| Compound | Functional | Remark | Result |
|---|---|---|---|
| Al0.125Ga0.875As0.75Sb0.25/In0.3125Al0.6875As0.625Sb0.375 on Ge(110) | ML-HSE06+SOC | this method failed a lab check | conduction band offset (In0.3125Al0.6875As0.625Sb0.375 relative to Al0.125Ga0.875As0.75Sb0.25) -0.17 eV |
| In0.5625Al0.25Ga0.1875As/AlAsSb (Sb fraction 0.3125) heterojunction grown on GaAs(001) | ML-HSE06+SOC | this method failed a lab check | conduction band offset (AlAs0.6875Sb0.3125 relative to In0.5625Al0.25Ga0.1875As) 0.25 eV |
| InGaAs (In fraction 0.5)/Al0.0625Ga0.9375As0.875Sb0.125 heterojunction grown on InP(001) | ML-HSE06+SOC | this method failed a lab check | conduction band offset (Al0.0625Ga0.9375As0.875Sb0.125 relative to In0.5Ga0.5As) 0.24 eV |
| In0.5Ga0.5As0.9375Sb0.0625/AlPSb (Sb fraction 0.6875) heterojunction grown on GaSb(001) | ML-HSE06+SOC | this method failed a lab check | conduction band offset (AlP0.3125Sb0.6875 relative to In0.5Ga0.5As0.9375Sb0.0625) 0.91 eV |
| InAlAs (In fraction 0.4375)/InAlAs (In fraction 0.0625) heterojunction grown on InP(001) | ML-HSE06+SOC | this method failed a lab check | conduction band offset (In0.0625Al0.9375As relative to In0.4375Al0.5625As) 0.06 eV |
| In0.4375Ga0.5625As/ZnS0.375Se0.625 on In0.625Al0.375As(001) | ML-HSE06+SOC | this method failed a lab check | conduction band offset (ZnS0.375Se0.625 relative to In0.4375Ga0.5625As) 0.57 eV |
| InGaAs (In fraction 0.875)/In0.4375Al0.0625Ga0.5As heterojunction grown on InP(001) | ML-HSE06+SOC | this method failed a lab check | conduction band offset (In0.4375Al0.0625Ga0.5As relative to In0.875Ga0.125As) 0.25 eV |
| InGaAs (In fraction 0.5)/InAlAs (In fraction 0.0625) heterojunction grown on GaP(001) | ML-HSE06+SOC | this method failed a lab check | conduction band offset (In0.0625Al0.9375As relative to In0.5Ga0.5As) 0.09 eV |
| GaAsP (P fraction 0.625)/AlAsP (P fraction 0.4375) heterojunction grown on GaAs(001) | ML-HSE06+SOC | this method failed a lab check | conduction band offset (AlAs0.5625P0.4375 relative to GaAs0.375P0.625) -0.33 eV |
| GaAs0.5P0.5/Al0.8125Ga0.1875As0.4375P0.5625 on Ge(110) | ML-HSE06+SOC | this method failed a lab check | conduction band offset (Al0.8125Ga0.1875As0.4375P0.5625 relative to GaAs0.5P0.5) -0.14 eV |
| InGaAs (In fraction 0.5)/AlGaAs (Al fraction 0.125) heterojunction grown on InP(001) | ML-HSE06+SOC | this method failed a lab check | conduction band offset (Al0.125Ga0.875As relative to In0.5Ga0.5As) 0.29 eV |
| InP/In0.25Al0.75As0.1875Sb0.8125 heterojunction grown on InAs0.25P0.75(001) | ML-HSE06+SOC | this method failed a lab check | conduction band offset (In0.25Al0.75As0.1875Sb0.8125 relative to InP) 0.70 eV |
| In0.3125Al0.5Ga0.1875N/In0.125Al0.5Ga0.375N on GaN(0001) | ML-HSE06+SOC | this method failed a lab check | conduction band offset (In0.125Al0.5Ga0.375N relative to In0.3125Al0.5Ga0.1875N) 0.56 eV |
| In0.0625Al0.5Ga0.4375As0.1875Sb0.8125/InGaSb (In fraction 0.1875) heterojunction grown on AlSb(001) | ML-HSE06+SOC | this method failed a lab check | conduction band offset (In0.1875Ga0.8125Sb relative to In0.0625Al0.5Ga0.4375As0.1875Sb0.8125) -0.35 eV |
| InAlAs (In fraction 0.8125)/AlAsP (P fraction 0.9375) heterojunction grown on In0.9375Ga0.0625P(001) | ML-HSE06+SOC | this method failed a lab check | conduction band offset (AlAs0.0625P0.9375 relative to In0.8125Al0.1875As) 0.16 eV |
| AlGaSb (Al fraction 0.4375)/In0.5Al0.375Ga0.125As heterojunction grown on In0.6875Ga0.3125As(001) | ML-HSE06+SOC | this method failed a lab check | conduction band offset (In0.5Al0.375Ga0.125As relative to Al0.4375Ga0.5625Sb) -0.69 eV |
| In0.1875Al0.75Ga0.0625As0.1875P0.8125/AlGaP (Al fraction 0.875) heterojunction grown on GaAs(001) | ML-HSE06+SOC | this method failed a lab check | conduction band offset (Al0.875Ga0.125P relative to In0.1875Al0.75Ga0.0625As0.1875P0.8125) -0.21 eV |
| Hg0.5Zn0.5Se/InP on GaP(110) | ML-HSE06+SOC | this method failed a lab check | conduction band offset (InP relative to Hg0.5Zn0.5Se) 0.41 eV |
| AlGaP (Al fraction 0.6875)/SiGe (Ge fraction 0.90625) heterojunction grown on GaAs(001) | ML-HSE06+SOC | this method failed a lab check | conduction band offset (Si0.09375Ge0.90625 relative to Al0.6875Ga0.3125P) 0.28 eV |
| InAlP (In fraction 0.5)/Al0.5Ga0.5As0.9375P0.0625 heterojunction grown on GaAs(001) | ML-HSE06+SOC | this method failed a lab check | conduction band offset (Al0.5Ga0.5As0.9375P0.0625 relative to In0.5Al0.5P) 0.23 eV |
| InAlSb (In fraction 0.8125)/InAlSb (In fraction 0.0625) heterojunction grown on Al0.5625Ga0.4375Sb(001) | ML-HSE06+SOC | this method failed a lab check | conduction band offset (In0.0625Al0.9375Sb relative to In0.8125Al0.1875Sb) 0.45 eV |
| InAlN (In fraction 0.25)/CdZnO (Cd fraction 0.1875) heterojunction grown on Mg0.375Zn0.625O(10−10) | ML-HSE06+SOC | this method failed a lab check | conduction band offset (Cd0.1875Zn0.8125O relative to In0.25Al0.75N) -0.81 eV |
| AlAsSb (Sb fraction 0.5)/In0.9375Al0.0625As0.1875P0.8125 heterojunction grown on GaP0.0625Sb0.9375(001) | ML-HSE06+SOC | this method failed a lab check | conduction band offset (In0.9375Al0.0625As0.1875P0.8125 relative to AlAs0.5Sb0.5) -0.62 eV |
| In0.375Al0.625As0.25P0.75/In0.0625Ga0.9375P0.6875Sb0.3125 heterojunction grown on GaAs(001) | ML-HSE06+SOC | this method failed a lab check | conduction band offset (In0.0625Ga0.9375P0.6875Sb0.3125 relative to In0.375Al0.625As0.25P0.75) 0.22 eV |
| In0.9375Ga0.0625As0.6875P0.3125/Al0.625Ga0.375As0.375Sb0.625 heterojunction grown on InP(001) | ML-HSE06+SOC | this method failed a lab check | conduction band offset (Al0.625Ga0.375As0.375Sb0.625 relative to In0.9375Ga0.0625As0.6875P0.3125) 1.07 eV |
| AlAsSb (Sb fraction 0.75)/InAlAs (In fraction 0.9375) heterojunction grown on InP(001) | ML-HSE06+SOC | this method failed a lab check | conduction band offset (In0.9375Al0.0625As relative to AlAs0.25Sb0.75) -0.98 eV |
| In0.1875Ga0.8125Sb/MgS0.5625Te0.4375 on GaSb(001) | ML-HSE06+SOC | this method failed a lab check | conduction band offset (MgS0.5625Te0.4375 relative to In0.1875Ga0.8125Sb) 0.69 eV |
| In0.3125Ga0.6875P0.25Sb0.75/InAlP (In fraction 0.625) heterojunction grown on InP(001) | ML-HSE06+SOC | this method failed a lab check | conduction band offset (In0.625Al0.375P relative to In0.3125Ga0.6875P0.25Sb0.75) 0.19 eV |
| Al0.75Ga0.25As/In0.1875Al0.8125P on ZnSe(001) | ML-HSE06+SOC | this method failed a lab check | conduction band offset (In0.1875Al0.8125P relative to Al0.75Ga0.25As) -0.37 eV |
| GaAsSb (Sb fraction 0.625)/In0.5Ga0.5As0.5Sb0.5 heterojunction grown on InP(001) | ML-HSE06+SOC | this method failed a lab check | conduction band offset (In0.5Ga0.5As0.5Sb0.5 relative to GaAs0.375Sb0.625) -0.23 eV |
| CdMgSe (Cd fraction 0.1875)/ZnSTe (Te fraction 0.75) heterojunction grown on In0.5Al0.5As(001) | ML-HSE06+SOC | this method failed a lab check | conduction band offset (ZnS0.25Te0.75 relative to Cd0.1875Mg0.8125Se) 0.22 eV |
| Hg0.375Zn0.625S/Si0.75Ge0.25 on InP(001) | ML-HSE06+SOC | this method failed a lab check | conduction band offset (Si0.75Ge0.25 relative to Hg0.375Zn0.625S) 0.00 eV |